# ML estimates for real and hypothetical materials

[ML-r2SCAN meta-GGA] Pt2LaGa2 (P63/mmc), (0001) surface: work function φ = 3.71 eV
[ML-r2SCAN+D4] (0001) Sc2SiBr2 surface (R-3m): work function φ = 4.61 eV